Estimated by a model fitted to DFT

| Crystal | Space group | System | Theory | Remark | Result |
|---|---|---|---|---|---|
| elemental silicon | - | substitutional Zn atom next to Cl in an interstitial position (Zn_Si–Cl_i) | ML-estimated HSE | shallow levels aren't counted | (+/0) charge transition level above the VBM 0.2 eV |
| bixbyite yttrium sesquioxide | - | Sc incorporated on the Y sublattice next to an O monovacancy (Sc_Y–V_O) | ML-predicted HSE | shallow levels aren't counted | (0/-) charge transition level above the VBM 5.33 eV |
| magnesium monoxide | - | B incorporated on the Mg sublattice next to Ni in an interstitial position (B_Mg–Ni_i) | surrogate HSE | shallow levels aren't counted | (2+/+) charge transition level above the VBM 3.23 eV |
| indium gallium zinc oxide | P2/m | Ba incorporated on the In sublattice next to Mg incorporated on the Ga sublattice (Ba_In–Mg_Ga), atomically ordered alloy | surrogate HSE | shallow levels aren't counted | (-/2-) charge transition level above the VBM 1.22 eV |
| gallium mononitride | - | Mg incorporated on the Ga sublattice next to Re incorporated on the Ga sublattice (Mg_Ga–Re_Ga) | surrogate HSE | shallow levels aren't counted | (+/0) charge transition level above the VBM 2.02 eV |
| ceria (ceric oxide) | - | Sn incorporated on the Ce sublattice next to F in an interstitial position (Sn_Ce–F_i) | estimated HSE | shallow levels aren't counted | (0/-) charge transition level above the VBM 1.02 eV |
| tungstenite (tungsten(IV) sulfide) | P63/mmc | Ca incorporated on the W sublattice next to Lu incorporated on the W sublattice (Ca_W–Lu_W) | estimated HSE | shallow levels aren't counted | (0/-) charge transition level above the VBM 0.23 eV |
| zinc-blende InP | F-43m | C on P's site next to interstitial F | ML-HSE | shallow levels aren't counted | (0/2-) charge transition level above the VBM 0.99 eV |
| c-boron nitride | - | Be incorporated on the B sublattice next to P incorporated on the N sublattice (Be_B–P_N) | estimated HSE | shallow levels aren't counted | (+/0) charge transition level above the VBM 1.08 eV |
| germanium | - | substitutional P atom next to Cu in an interstitial position (P_Ge–Cu_i) | surrogate HSE | shallow levels aren't counted | (2+/0) charge transition level above the VBM 0.53 eV |
| beta-trisilicon tetranitride | P63/m | B incorporated on the Si sublattice next to C incorporated on the N sublattice (B_Si–C_N) | estimated HSE | shallow levels aren't counted | (0/-) charge transition level above the VBM 2.46 eV |
| Si2N2O | Cmc21 | N on O's site next to Y on Si's site | ML-estimated HSE | shallow levels aren't counted | (0/-) charge transition level above the VBM 2.15 eV |